# Estimates from a network trained on simulations for possibly hypothetical materials

We ran ML-r2SCAN on Br₁₆Ca₆Sr (R3, No. 146) and found that its cohesive energy with spin-orbit coupling is 3.58 eV/atom. When P₃Si₂Sn₄Ti₂₄ (P4mm, No. 99) is calculated with ML-r2SCAN, the cohesive energy with spin-orbit coupling is 4.90 eV/atom.